Machine-learning estimates, not calculations

According to estimated r2SCAN+rVV10, a P6₃/mmc Pt₂Si₃(0001)/P4/mbm Ta₃B₂(110) stack has a work of interfacial separation of 4.28 J/m2. According to estimated r2SCAN+rVV10, a Pnma Ir₂Si(010)/Fm3̄m LuS(100) stack has a work of interfacial separation of 3.09 J/m2. At the estimated r2SCAN+rVV10 level, Ca(111) on zircon-type ZrSiO₄(101) (remark: this method failed a lab check: a work of adhesion's change between two substrates) shows a work of separation (WoS) of 1.66 J/m2. At the estimated r2SCAN+rVV10 level, RuAl(110) on Sr2TiO4(001) (K2NiF4 structure) (remark: this method failed a lab check: a work of adhesion's change between two substrates) shows a work of separation (WoS) of 0.98 J/m2. At the estimated r2SCAN+rVV10 level, a Fm3̄m Rh(111)/F4̄3m InSb(110) stack (remark: this method failed a lab check: work of separation) shows a work of interfacial separation of 2.23 J/m2. According to estimated r2SCAN+rVV10, a Fm3̄m ScS(100)/P6₃/mmc La(0001) stack has a work of interfacial separation of 1.33 J/m2. At the estimated r2SCAN+rVV10 level, a P3̄m1 Nd₂O₃(0001)/R3̄m Al₄C₃(0001) stack shows a work of interfacial separation of 0.96 J/m2. According to estimated r2SCAN+rVV10, an Im3̄m Mo(110)/I4/mmm Gd₂BiO₂(101) stack has a work of interfacial separation of 2.13 J/m2. At the estimated r2SCAN+rVV10 level, a Fm3̄m LaMg₃(110)/P6/mmm NbB₂(101̄1) stack shows a work of interfacial separation of 2.61 J/m2. At the estimated r2SCAN+rVV10 level, P6/mmm NbAu2(11-20) on Fd-3m Ge(110) (remark: this method failed a lab check: work of separation) shows a work of interfacial separation of 2.66 J/m2. According to estimated r2SCAN+rVV10, Tl(0001) on N-terminated antiperovskite-type Ti₃AlN(001) (remark: this method has passed no lab check, and failed one on pairs that react) has a work of separation (WoS) of 1.23 J/m2. At the estimated r2SCAN+rVV10 level, a Fm3̄m TiC(100)/I4̄ ZnAl₂Te₄(100) stack (remark: this method failed a lab check: work of separation) shows a work of interfacial separation of 0.3 J/m2.